Machine-learning estimates, not calculations

1. zinc-blende AlAs in F-43m, Te on As's site next to interstitial Na: ML-predicted HSE06 binding energy (neutral pair from neutral constituents, positive if bound) -0.06 eV
2. beryllium oxide in P63mc, N diffusing interstitially, wurtzite, charge state +3: ML-r2SCAN migration barrier 2.31 eV
3. zinc-blende gallium antimonide in F-43m, nearest-neighbor B_Ga–Te_Sb pair: ML-predicted HSE06 binding energy (neutral pair from neutral constituents, positive if bound) -0.14 eV
4. cubic diamond (carbon), nearest-neighbor P_C–Na_i pair: surrogate HSE06 binding energy (P_C^0 + Na_i^1+ + 2 e⁻ → (P_C–Na_i)^1-, positive if bound) 1.75 eV